## Y3Au2 on ZnS(001)
ML-DFT-r2SCAN results
interfacial energy γ: -1.96 J m-2

## Fm-3m YN(100) on Pm-3m LaSn3(100)
ML-r²SCAN+rVV10 results
remark: this method failed a lab check
work of separation per unit area: 1.20 J m-2

## GaN in #186, point defect Mg_Ga
ML-DFT-HSE06 results
remark: further charges may be stable
ε(1+/0) − E_v: 0.01 eV

## NbV₃Ga₂C₂ in #47
ML-DFT-r2SCAN results
electrical resistivity at 300 K: 38.1 uOhm cm

## IrSbS in #61, point defect F_S
ML-r²SCAN with HSE06 band edges results
remark: further charges may be stable
ε(1+/0) − E_v: 1.43 eV

## BaPd2Al2 in I4/mmm
ML-DFT-r2SCAN results
bulk modulus K: 61 GPa

## iridium monosilicide (011) with a titanium(0001) overlayer
ML-r²SCAN+rVV10 results
remark: this method failed a lab check
interface separation energy: 4.72 J m-2

## niobium nitride (100) contact to single-layer indium monoselenide
ML-r²SCAN+rVV10 with HSE06 band edges results
remark: this method failed a lab check
φ_Bn: 0.27 eV

## GaAlSiO₄ in #161
ML-DFT-r2SCAN results
ε_∞: 2.89

## amorphous gallium-arsenic-selenium-sulfur (13 at.% Ga, 37 at.% As, 16 at.% Se and 34 at.% S)
an ML model of a learned potential results
mass density: 3.78 g/cc

## Mn5Cu12P5Ir8Pd5 in I4/mcm
ML-DFT-r2SCAN results
predicted energy band gap: 0.00 eV

## MgTiO₃ in #148, point defect Zr_Ti
ML-DD-RSH-CAM results
remark: further charges may be stable
ε(0/1-) − E_v: 6.13 eV

## C₈H₆AgF₆N₄P in #43
ML-r²SCAN+rVV10 results
predicted energy band gap: 2.50 eV

## α-silicon nitride-type silicon nitride (0001) with a Pt₃Sn(111) overlayer
ML-r²SCAN+rVV10 with HSE06 band edges results
φ_Bn: 4.48 eV

## amorphous Si₂₉.₇Al₆.₆Y₂.₃O₃₈.₇N₂₂.₇
ML-r²SCAN+rVV10 results
remark: a learned potential made the glass
mass density: 2.92 g/cc

## Pt in Fm-3m, dilute Co solute
ML-DFT-r2SCAN results
E_sol relative to the pure solute element: -0.65 eV